At the ML-r2SCAN level, Ca₃Sb₃AsP₂O₁₈ (P3̄1c) (300 K) shows an isochoric heat capacity per unit volume of 2.29 MJ/(m³ K).

At the ML-r²SCAN+U level, SiCo₂P₂O₈ (P2₁/c) (300 K) shows an isochoric heat capacity per unit volume of 2.31 MJ/(m³ K).

According to ML-r²SCAN+U, Rb2MnF5 (P4/mmm) (at 300 K) has an isochoric heat capacity per unit volume of 1.95 MJ/(m³ K).

According to ML-r2SCAN, HfSb(PO4)3 (R3c) (at 300 K) has an isochoric heat capacity per unit volume of 1.91 MJ/(m³ K).

According to ML-r2SCAN, Ti₃LaLiSr₆O₁₄ (R3̄) (300 K) has an isochoric heat capacity per unit volume of 2.46 MJ/(m³ K).

At the ML-r2SCAN level, SrHfN2 (I41/amd) (at 300 K) shows an isochoric heat capacity per unit volume of 2.31 MJ/(m³ K).

According to ML-r2SCAN, SmGeF₇ (P2₁/c) (300 K) has an isochoric heat capacity per unit volume of 2.50 MJ/(m³ K).

According to ML-r2SCAN, SmNaS₂ (R3̄m) (300 K) has an isochoric heat capacity per unit volume of 1.64 MJ/(m³ K).